Provenance: each value below was estimated by a machine-learned model emulating the named method, and none was calculated or measured. Some random noise has been added.

For substitutional As on the Si site placed at the ReSi-on-Si(111) interface (remark: an idealized interface), the interfacial segregation energy (energy at the preferred interface site, taking the semiconductor interior as zero) expected from ML-predicted r2SCAN is -0.5 eV.
Note on the NiB (relaxed from COD 9008947)/Si(110) heterointerface hosting Ti at an interstitial site (remark: an idealized interface): segregation energy per atom (most stable interface position minus a position inside the semiconductor) with ML-predicted r2SCAN is -2.20 eV.
For the pair binding energy (neutral charge states, negative if unbound) of Ta at an interstitial site paired with Sb occupying one O site at nearest-neighbour distance in hexagonal La2O3, ML-predicted HSE06 yields about 3.9 eV.
In the ML-predicted r2SCAN description of an extra Cr atom between lattice sites at the boundary between SiGe(110) and a film of TiSi (remark: an idealized interface), the interface segregation energy (lowest-energy interface site minus semiconductor bulk site) is -2.3 eV.
[ML-predicted HSE06] The binding energy (energy released when two neutral defects form a neutral pair) for a single As atom replacing Sb directly beside an extra S atom between lattice sites in GaSb is about 0.56 eV.
The ML-predicted r2SCAN functional places the interfacial dopant segregation energy for one C atom in an interstitial position at the buried interface of Gd3Si5-covered SiGe(110) (remark: an idealized interface) at about -3.4 eV.
